NdS(100)/ZnSiAs2(110) interface; ML-r2SCAN+rVV10 with HSE06 band edges (remark: this method failed a lab check; 4f levels left out); n-type Schottky barrier: 1.18 eV
Na2TiF7 [P21/c]; ML-DFT (r2SCAN); enthalpy of formation: -3.09 eV per atom
PtSi(011)/La2O2S(01-11) interface; ML-r2SCAN+rVV10 with HSE06 band edges (remark: this method failed a lab check); n-type Schottky barrier: 1.30 eV
ZrN(100)/GaS(0001) interface; ML-r2SCAN+rVV10 with HSE06 band edges (remark: this method failed a lab check); n-type Schottky barrier: 0.45 eV
Cs2ZrGe3O9 [P63/m, no. 176]; ML-DFT (r2SCAN); shear modulus G: 36.7 GPa
NiAl(110)/NaCl(001) interface; ML-r2SCAN+rVV10 (remark: this method failed a lab check); work of separation W_sep: 0.25 J/m²
BaFeS2 [C2], (10-2) surface; ML-DFT (r2SCAN); surface energy per unit area: 0.52 J/m²
a-Ge-Nb-O (cation ratio Ge:Nb = 54:46); ML-r2SCAN+rVV10 (remark: a learned potential made the glass); tensile modulus: 53 GPa
amorphous Al63Ti29Ta8 oxide; ML-DFT (r2SCAN) (remark: a learned potential made the glass); static dielectric constant: 14.1
Pd3Sb2S8 [C2/c, no. 15], Cl_S defect; ML-hybrid DFT (HSE06) (remark: further charges may be stable); (0/+1) CTL above the VBM: 1.38 eV
Ag(111)/Na2O(111) interface; ML-r2SCAN+rVV10 with HSE06 band edges; n-type Schottky barrier: 2.49 eV
MgZnCuF6 [P-31c, no. 163], at 300 K; ML-r2SCAN+U; κL (isotopically pure): 4.5 W/m-K
LiSrCaMg2AlN4 [P21/m, no. 11]; ML-DD-RSH-CAM with spin-orbit coupling; predicted band gap Eg: 4.00 eV
I4/mmm MoSi2(110) on I41/a BaMoO4(001); ML-r2SCAN+rVV10 (remark: this method failed a lab check); work of separation W_sep: 0.91 J/m²
MnMoN2 [P63mc, no. 186], (10-10)-oriented surface; ML-DFT (r2SCAN); electron work function: 4.36 eV
LaNi2Tl2 [Pnma], (101) surface; ML-DFT (r2SCAN); surface energy per unit area: 0.81 J/m²
Mo2N(001)/hexagonal GaN(0001)A interface; ML-r2SCAN+rVV10 (remark: this method failed a lab check); work of separation W_sep: 3.47 J/m²
Zr3Ga12SiSn2 [P3m1, no. 156]; ML-DFT (r2SCAN); plasma frequency: 4.33 eV
Nb(110)/BaWO4(001) interface; ML-r2SCAN+rVV10 with HSE06 band edges; n-type Schottky barrier: 1.48 eV
Ni7PdGe8 [P-1, no. 2]; ML-DFT (r2SCAN); predicted band gap Eg: 0.00 eV
Ca [Im-3m, no. 229], Zn in dilute solid solution; ML-DFT (r2SCAN); solution energy relative to the elemental solute: 0.24 eV
GdSbO4 [P21/c, no. 14]; ML-DFT (r2SCAN) (remark: without LO-TO splitting); highest phonon wavenumber at q = 0 (without LO–TO splitting): 773 cm-1
two-layer LiReS2F4; ML-r2SCAN+rVV10 (remark: this method failed a lab check); ideal work of separation: 0.264 J/m²
Nb4ZrP5 [P63/mmc, no. 194], (10-11)-oriented surface; ML-DFT (r2SCAN); surface energy per unit area: 1.86 J/m²
AgHg3GaS5 [P1, no. 1]; ML-G0W0 with spin-orbit coupling; predicted band gap Eg: 0.99 eV
Ag2MgSnSe4 [I-4, no. 82], V_Se^0 defect, Se-rich; ML-r2SCAN+rVV10; formation energy E_f: 1.98 eV
RbTl3Zn28Se32 [Pm]; ML-hybrid DFT (HSE06); ion-clamped dielectric constant: 6.58
diamond(100) contacted by YNi; ML-r2SCAN with HSE06 band edges (remark: this method failed a lab check); n-type Schottky barrier: 4.31 eV
KNbO3/AgTaO3 interface on a (001) PbSnO3 substrate; an ML model of a dielectric-dependent hybrid + SOC (remark: this method failed a lab check); conduction band offset ΔEc (positive if lower in KNbO3): 0.76 eV
MoN [P-6m2, no. 187]; ML-r2SCAN, quasi-harmonic to first order; r²SCAN orientation-averaged coefficient of linear thermal expansion at 300 K: 7.9 ppm/°C
MgBe2Se2S [P-1, no. 2]; ML-DFT (r2SCAN); predicted band gap Eg: 3.52 eV
Au [Fm-3m], dilute Se solute; ML-DFT (r2SCAN); solution energy relative to the elemental solute: 1.04 eV